These calculated values have been blurred a little, so none is exact

Q: What does approximate HSE give for O on F's site next to Y on Ca's site in CaF2 (Fm-3m)?
A: The E_bind (energy released on pairing) for O_F⁻¹ + Y_Ca⁺¹ → (O_F–Y_Ca)⁰ is 1.22 eV.

Task: estimate the approximate HSE result for As on Si's site next to In on Si's site in diamond cubic Si (Fd-3m).
Answer: E_bind (energy released on pairing) for Fermi level in the middle of the gap 0.94 eV

Task: estimate the approximate r²SCAN result for Mo migration by the interstitial mechanism in HfO2 (Pca21) (polar orthorhombic, charge +2) (remark: If the spin changes on the way, to 2 unpaired electrons, the barrier in r2SCAN could be as low as 2.79 eV; If the spin changes on the way, to 2 unpaired electrons, the barrier in HSE06 could be as low as 2.98 eV).
Answer: migration energy along [1 0 0] 2.7 eV

Task: estimate the approximate HSE result for a Ga atom occupying a Si lattice site paired with an As atom occupying a Si lattice site in 4H-silicon carbide (#186).
Answer: E_bind (energy released on pairing) for As_Si⁺¹ + Ga_Si⁻¹ → (As_Si–Ga_Si)⁰ 0.83 eV

Task: estimate the approximate HSE result for an O vacancy paired with a Ge atom occupying an Al lattice site in α-aluminum oxide (#167) (remark: Ge_Al–v_O can rearrange into a lower defect).
Answer: (−2/−1) thermodynamic transition level above the valence band edge 6.59 eV

Q: What does approximate HSE give for interstitial O next to interstitial O in cubic Y2O3 (Ia-3)?
A: The E_bind (energy released on pairing) for Oᵢ⁰ + Oᵢ⁺¹ → (Oᵢ–Oᵢ)⁺¹ is 0.53 eV.

Task: estimate the approximate HSE result for a Ge atom occupying a La lattice site paired with an Al atom occupying a La lattice site in A-type lanthana.
Answer: E_bind (energy released on pairing) for Fermi level at the conduction band minimum 0.1 eV

Q: What does approximate HSE give for Al on Ge's site next to Al on Ge's site in α-quartz GeO2 (P3121) (remark: the host may rearrange around Al_Ge–Al_Ge(0))?
A: The E_bind (energy released on pairing) for neutral pair from neutral constituents is 0.6 eV.